Surrogate-model predictions

## monoclinic HfO2 (P21/c), Cu occupying one Hf site directly beside Sr at a site normally held by Hf
surrogate HSE06 results
binding energy associated with Cu_Hf(-2) + Sr_Hf(-2) → Cu_Hf–Sr_Hf(-4): -0.18 eV

## 4H-SiC, B-on-C substitution in the first coordination shell of an extra Fe atom between lattice sites
ML-predicted HSE06 results
remark: shallow levels aren't counted
location of ε(0/-1) above the valence band edge: 2.88 eV